Estimates from a network trained on simulations for real and hypothetical materials (not calculations)

Calculations on the orthorhombic MnTiGeO5 (001) surface (space group Pnnm, #58) with ML-r2SCAN+U yield an ionization potential (IP) of 5.9 eV. With ML-DFT-r2SCAN, we obtain for Mg3Sc5Zn3In2Cu2 (space group R32) a bulk modulus B of 73 GPa. Calculations on C24H31LaN9Tl (space group R3m) with ML-DFT-HSE06 yield an estimated E_g of 4.8 eV. With ML-r2SCAN+rVV10 with HSE06 band edges, we obtain for Fm-3m NaCl(110) on I-42d CuInSe2(110) a valence band offset ΔE_v (positive if lower in CuInSe2) of -3.5 eV. With ML-DFT-r2SCAN, we obtain for the orthorhombic InTaN2 (100) surface (space group Pna2_1, #33) an ionization potential (IP) of 4.8 eV. With ML-DFT-r2SCAN, we obtain for orthorhombic Ca2Ga3Ge (space group Pmm2, #25) a heat of formation of -0.6 eV/atom. With ML-DFT-r2SCAN, we obtain for the (10-12) surface of Ga9Ge3C4 (space group P63/mmc) a surface formation energy of 0.9 J/m². With ML-r2SCAN with HSE06 band edges, we obtain for a N atom occupying a Te lattice site in trigonal SrGeTeO6 (space group P312, #149) (remark: further charges may be stable) a (-/0) thermodynamic transition level above the valence band edge of 2.5 eV.